Compound; Space group; Case; Theory; Remark; Result
Mo4FeBi2; I4/mcm, tetragonal; -; ML-DFT-r2SCAN; -; shear modulus G 47.1 GPa
zinc (0001) in contact with Sr-ended strontium zirconate (101) (orthorhombic perovskite type); -; -; ML-r2SCAN+rVV10 with HSE06 band edges; -; barrier height Φ_Bn 1.76 eV
YMn6Co6B6; I4/m, tetragonal; -; ML-DFT-r2SCAN; -; unscreened plasma frequency 1.99 eV
crystalline Nb3ScN4 on top of amorphous zirconia; -; -; ML-DFT-r2SCAN; "a learned potential made the glass; this method failed a lab check"; metal gate effective work function 3.62 eV
BaPt2Ga; Pmmn, orthorhombic; (001) face; ML-DFT-r2SCAN; -; vacuum work function 1.74 eV
Ti2AlN (10-10) [P6_3/mmc]/YRh2 (110) [Fd-3m] interface, fit 2; -; -; ML-r2SCAN+rVV10; this method failed a lab check; work of interfacial separation 3.05 J/m^2
Sr6Al3GaCu4Sn6; Amm2, orthorhombic; -; ML-DFT-r2SCAN; -; shear modulus G 32.5 GPa
Hf5Al3B; P63/mcm; (21-30) surface; ML-DFT-r2SCAN; -; surface energy γ 2.01 J/m^2